Estimated by a model fitted to DFT

compound  symmetry  case  method  result
bulk 2H-MoS2  -  extra Li atom between lattice sites in the first coordination shell of the Sr-on-Mo substitution  ML-HSE06  binding energy (positive if they attract) (Sr_Mo(-1) + Li_i(+1) → Sr_Mo–Li_i(0)) 0.62 eV
wurtzite AlN  P63mc  Sr_Al substitution beside P replacing an Al atom  estimated HSE06  neutral binding energy 3.5 eV
quartz-type GeO2  -  complex of the O vacancy and an extra, interstitial Cr atom  estimated HSE06  binding energy (positive if they attract) (v_O(0) + Cr_i(0) → v_O–Cr_i(0)) 0.81 eV
zinc-blende InP  -  As on In's site next to Ga on In's site  ML-HSE06  complex binding energy, As_In(+1) + Ga_In(0) → As_In–Ga_In(+1) 0.03 eV